Values estimated by a neural network for materials that may not exist (not first-principles results):

We ran ML-HSE06 + SOC on the In0.25Al0.125Ga0.625As/GaAs heterojunction, (001) orientation, at the in-plane lattice constant of GaAs (remark: this method failed a lab check) and found that its conduction-band edge of GaAs above that of In0.25Al0.125Ga0.625As is 0.11 eV. When In0.25Ga0.75As0.1875Sb0.8125/In0.125Al0.875As0.1875Sb0.8125 on InAs(001) is calculated with ML-HSE06 + SOC (remark: this method failed a lab check), the conduction-band edge of In0.125Al0.875As0.1875Sb0.8125 above that of In0.25Ga0.75As0.1875Sb0.8125 is 0.69 eV.